Estimates for ideal, clean interfaces

Within ML-estimated r2SCAN+rVV10, Pm-3m ZrRu(100) on Fm-3m Cu(111) is found to have a work of separation of 3.5 J/m².

Pmc2₁ AlGaN₂(010) [wurtzite (10-10)] deposited on Pmn2₁ Cu₂MgSiS₄(110) was studied in ML-estimated r2SCAN+rVV10, where its work of separation equals 0.9 J/m².

Pm-3m Sc₃InN(100) deposited on Pmmn Cu₃Sn(021) was studied in ML-estimated r2SCAN+rVV10, where its work of separation equals 2.5 J/m².

Fm-3m SrO(100) deposited on I-42m Cu₂CdSnS₄(001) was studied in ML-estimated r2SCAN+rVV10, where its work of separation equals 0.7 J/m².

I4/mmm MoSi₂(101) deposited on P-1 Te₃SeO₈(001) was studied in ML-estimated r2SCAN+rVV10 (remark: this method failed a lab check: work of separation), where its work of separation equals 0.6 J/m².

Pnma GeS(100) deposited on P2/c ZnWO₄(110) was studied in ML-estimated r2SCAN+rVV10, where its work of separation equals 0.5 J/m².

Fm-3m PtIn₂(111) deposited on Pnma SnS(100) was studied in ML-estimated r2SCAN+rVV10 (remark: this method failed a lab check: work of separation), where its work of separation equals 0.7 J/m².

Within ML-estimated r2SCAN+rVV10, I-42d SiO₂(100) deposited on Fm-3m KI(100) is found to have a work of separation of 0.8 J/m².

P6₃/mmc Os(10-10) deposited on Fm-3m PtSn₂(110) was studied in ML-estimated r2SCAN+rVV10, where its work of separation equals 3 J/m².

Within ML-estimated r2SCAN+rVV10, Pna2₁ CdP₂(100) deposited on P4/nmm CaHCl(001) is found to have a work of separation of 0.3 J/m².

P6₃/mmc NiSb(0001) deposited on P4₂/mnm RuO₂(101) was studied in ML-estimated r2SCAN+rVV10, where its work of separation equals 2.3 J/m².

R-3c Fe₂O₃(01-12) deposited on Pnma GdScO₃(110) was studied in ML-estimated r2SCAN+rVV10, where its work of separation equals 2.1 J/m².

I4/mcm W5Si3(100) on Fm-3m Pb(100) was studied in ML-estimated r2SCAN+rVV10, where its work of separation equals 1.8 J/m².

P6₃/mmc MnSb(10-10) deposited on Pm-3n V₃Sb(110) was studied in ML-estimated r2SCAN+rVV10, where its work of separation equals 3.6 J/m².

I4/mcm Mo₅Si₃(101) deposited on Im-3 IrAs₃(110) was studied in ML-estimated r2SCAN+rVV10 (remark: this method failed a lab check: work of separation), where its work of separation equals 3.4 J/m².

Fm-3m NbN(100) deposited on Immm RbO(001) was studied in ML-estimated r2SCAN+rVV10 (remark: this method failed a lab check: work of separation), where its work of separation equals 0.3 J/m².

Ru(0001) deposited on Mo₂N(001) (anti-anatase type) was studied in ML-estimated r2SCAN+rVV10 (remark: this method has passed no lab check, and failed one on pairs that react), where its work of separation equals 4.2 J/m².

Within ML-estimated r2SCAN+rVV10, P4₂/mnm MoO₂(001) deposited on Pm-3m Ni₃Si(100) is found to have a work of separation of 2.8 J/m².

Fd-3m TiW(111) [bcc (111)] on P63mc Ru7B3(10-10) was studied in ML-estimated r2SCAN+rVV10, where its work of separation equals 5.9 J/m².

Pb(111) deposited on MgF₂(100) (rutile type) was studied in ML-estimated r2SCAN+rVV10 (remark: this method failed a lab check: a work of adhesion's change between two substrates), where its work of separation equals 0.3 J/m².

Within ML-estimated r2SCAN+rVV10, P4₂/mnm CoGa₃(111) deposited on P4₂/mnm IrO₂(100) is found to have a work of separation of 2.8 J/m².

Within ML-estimated r2SCAN+rVV10, P6₃/mmc Dy(0001) deposited on Fm-3m Li₂O(111) (remark: this method failed a lab check: work of separation) is found to have a work of separation of 0.7 J/m².

Within ML-estimated r2SCAN+rVV10, Fm-3m Co₂MnSi(110) deposited on Fd-3m Co₃O₄(111) (remark: this method failed a lab check: work of separation) is found to have a work of separation of 2.2 J/m².

P63/mmc Mo2GaC(0001) on Pm-3m ScPt(111) was studied in ML-estimated r2SCAN+rVV10, where its work of separation equals 3.8 J/m².